Estimated by a model fitted to DFT

crystal & theory & remark & ideal work of separation [J/m²] \\
\hline
ZnSe (110) deposited on HfS$_3$ (001) & estimated r2SCAN+rVV10 & - & 0.2 \\
Na (110)–YAlO$_3$ (100) interface & estimated r2SCAN+rVV10 & this method failed a lab check: a work of adhesion's change between two substrates & 0.71 \\
Cs$_2$SnCl$_6$ (111) deposited on KNdS$_2$ (0001) & estimated r2SCAN+rVV10 & - & 0.31 \\
Zn$_2$SnO$_4$ (100) [spinel (110)] deposited on Cs$_2$GeF$_6$ (110) & estimated r2SCAN+rVV10 & - & 0.9 \\
Sb (0001) deposited on Ni$_3$Ge (111) & estimated r2SCAN+rVV10 & - & 1.51 \\
Y$_2$C$_3$ (100) deposited on AlNbO$_4$ (001) & estimated r2SCAN+rVV10 & this method failed a lab check: work of separation & 1.49 \\
Li (110)–LaOBr (001) interface & estimated r2SCAN+rVV10 & this method failed a lab check: a work of adhesion's change between two substrates & 0.44 \\
Pnnm FeP2(101) on P-43m Cu3TaSe4(100) & estimated r2SCAN+rVV10 & - & 1.08 \\
I4/mmm In(101) on R-3m KLaS2(0001) & estimated r2SCAN+rVV10 & this method failed a lab check: work of separation & 0.25 \\
P4/nmm ZrSiS(001) on I4/mcm W5Si3(100) & estimated r2SCAN+rVV10 & - & 1.41 \\
Nb$_3$Pt (100) deposited on ZnAs (100) & estimated r2SCAN+rVV10 & this method failed a lab check: work of separation & 3.16 \\
Ni (001)–Ti$_2$N (111) interface & estimated r2SCAN+rVV10 & this method has passed no lab check, and failed one on pairs that react & 3.95 \\
TiIr$_3$ (100) deposited on CuS$_2$ (100) & estimated r2SCAN+rVV10 & - & 3.17 \\
NbAs (001) deposited on LuRh$_2$ (100) & estimated r2SCAN+rVV10 & - & 4.05 \\
Fd-3m LaPt2(100) on I4/mcm Mo2B(001) & estimated r2SCAN+rVV10 & - & 3.71 \\
AlInP$_2$ (001) [zincblende (100)] deposited on SrO (100) & estimated r2SCAN+rVV10 & - & 0.81 \\
YP (100) deposited on LaOF (100) & estimated r2SCAN+rVV10 & this method failed a lab check: work of separation & 1.22 \\
Pnma Ni2Si(100) on P-3m1 MgI2(0001) & estimated r2SCAN+rVV10 & this method failed a lab check: work of separation & 0.52 \\
P63/mmc NiSb(10-11) on Fm-3m LiF(100) & estimated r2SCAN+rVV10 & this method failed a lab check: work of separation & 0.59 \\
NiAs (10$\bar{1}$0) deposited on Y$_4$C$_5$ (010) & estimated r2SCAN+rVV10 & - & 2.55 \\
ZrMo$_2$ (111) deposited on CaAl$_4$O$_7$ (100) & estimated r2SCAN+rVV10 & this method failed a lab check: work of separation & 1.91 \\
P4/mmm Sr2Nb5O9(001) on F-43m BeTe(110) & estimated r2SCAN+rVV10 & this method failed a lab check: work of separation & 0.82 \\
NbSi$_2$ (0001) deposited on tetragonal YSi$_2$ (001) & estimated r2SCAN+rVV10 & - & 2.47 \\
Pnnm Zr2Se(100) on P63/mmc SrIn2P2(0001) & estimated r2SCAN+rVV10 & this method failed a lab check: work of separation & 1.51 \\